Surrogate-model predictions

| compound | space group | case | theory | remark | result |
|---|---|---|---|---|---|
| β-gallium(III) oxide | - | (C(O) + O(i)) complex | surrogate HSE06 | - | association energy for neutral pair from neutral constituents (positive means attraction) 2.03 eV |
| zinc-blende silicon carbide | - | (P(C) + S(C)) complex | ML-estimated HSE06 | - | association energy for P(C)⁺ + S(C)²⁺ + e⁻ → (P(C)–S(C))²⁺ (positive means attraction) -0.63 eV |
| monoclinic hafnia | P2_1/c | (As(O) + Y(Hf)) complex | surrogate HSE06 | - | association energy for As(O)⁷⁺ + Y(Hf)⁻ → (As(O)–Y(Hf))⁶⁺ (positive means attraction) 1.82 eV |
| monoclinic zirconium dioxide | - | (Cl(O) + Zn(Zr)) complex | ML-predicted HSE06 | shallow levels aren't counted | (3+/+) transition level above the valence band 0.65 eV |
| alpha-quartz germania | - | (Ca(Ge) + P(Ge)) complex | ML-estimated HSE06 | shallow levels aren't counted | (0/−) acceptor level below the conduction band 3.33 eV |
| θ-aluminum oxide | C2/m | (Be(Al) + C(Al)) complex | surrogate HSE06 | - | association energy for Be(Al)⁻ + C(Al)⁻ → (Be(Al)–C(Al))²⁻ (positive means attraction) -0.09 eV |
| w-aluminum nitride | - | (Be(Al) + C(i)) complex | ML-estimated HSE06 | shallow levels aren't counted | (+/0) donor level above the valence band 2.71 eV |
| h-boron nitride | P6_3/mmc | (Mn(B) + N(B)) complex | estimated HSE06 | shallow levels aren't counted | acceptor ionization energy (0/−) 3.47 eV |